formula, symmetry, case, method, remark, result
K4Au2BiAs, Amm2, -, ML-r2SCAN+rVV10, -, estimated bandgap 1.26 eV
glassy Na2O-HfO2-GeO2 (molar ratio 25.8:37.7:36.5), -, -, ML-r2SCAN+rVV10, a learned potential made the glass, ρ 5.41 g/cm³
Mg2IrIn, F-43m, (211) surface, ML-DFT-r2SCAN, -, specific surface energy 1.04 J/m^2
In0.3125Al0.6875P/GaAs0.875P0.125 on GaAs(110), -, -, ML-HSE06 + spin-orbit coupling, this method failed a lab check, conduction band offset (GaAs0.875P0.125 relative to In0.3125Al0.6875P) -0.01 eV
amorphous Sc64As24Te12, -, -, ML-r2SCAN+rVV10, a learned potential made the glass, formation energy per atom -0.96 eV per atom
LaAuIn5, P4/mmm, -, ML-DFT-r2SCAN, -, heat of formation -0.44 eV per atom
"glassy HfO2-SnO2-TiO2 (27 mol% SnO2 and 6 mol% TiO2, balance HfO2)", -, -, ML-r2SCAN+rVV10, a learned potential made the glass, formation energy per atom -3.17 eV per atom
PtSn contact to Si(111), -, -, ML-r2SCAN with HSE06 band edges, this method failed a lab check, φ_Bn 0.72 eV
Ba3Zr2O7, I4/mmm, -, ML-r2SCANh, without LO-TO splitting, maximum zone-center phonon frequency (no LO-TO splitting) 659 cm-1
SrPt, #62, (101) surface, ML-DFT-r2SCAN, -, specific surface energy 0.75 J/m^2
Mo3Ge on Ge(110), -, -, ML-DFT-r2SCAN, -, interfacial energy σ 1.39 J/m^2
Pt2PdK2, C2/m, -, ML-DFT-r2SCAN, -, Drude plasma energy ħΩ_p 2.92 eV
Bi4As8O17, #7, -, ML-DFT-r2SCAN, -, "lattice contribution to the thermal conductivity at 300 K (directional average, single isotope per element, r2SCAN + BTE) 0.74 W/(m·K)"
Ge2SeS3, Cm, O on S's site, ML-DD-RSH-CAM, further charges may be stable, (0/+) defect level above the top of the valence band 0.42 eV
Sr2Bi2O2Se3, C2/m, "Pb on Bi's site, in the growth that favours it most", ML-r2SCAN with HSE06 band edges, further charges may be stable, formation energy with the Fermi level at midgap -0.18 eV
LaYZr2S6, #11, "neutral Zr vacancy, Zr-rich chemical potentials", ML-DFT-r2SCAN, -, ΔE_f 1.66 eV
AlAsP (P fraction 0.125)/InGaAs (In fraction 0.125) on GaAs(001), -, -, ML-HSE06 + spin-orbit coupling, this method failed a lab check, conduction band offset (In0.125Ga0.875As relative to AlAs0.875P0.125) -0.19 eV
La5Hf3Ta7O31, #5, "(20-1) surface, from the bulk band edges", ML-DFT-r2SCAN, -, ionization potential (IP) 7.24 eV
YTaRh2Sb2, Pmn21, -, ML-DFT-r2SCAN, -, static k value 22.2
CuZn(110) on top of ruthenium diboride-type OsB2(110), -, -, ML-r2SCAN+rVV10, this method failed a lab check, separation work 3.12 J/m^2
Li3Be3As2P, #129, "Al-for-Be substitution, growth conditions most conducive to defect formation", ML-r2SCAN with HSE06 band edges, further charges may be stable, formation energy with the Fermi level at midgap 0.79 eV
Li2HfBr6, #162, (10-10) surface, ML-r2SCAN+rVV10, -, ionization potential (IP) 7.28 eV
amorphous Si54Y29Al17 oxynitride with 32% N, -, -, ML-r2SCAN+rVV10, a learned potential made the glass, Young's modulus 126 GPa
SnTeS3, #14, "S self-interstitial, growth conditions most conducive to defect formation", ML-r2SCAN+rVV10 with HSE06 band edges, further charges may be stable, formation energy with the Fermi level at midgap 0.55 eV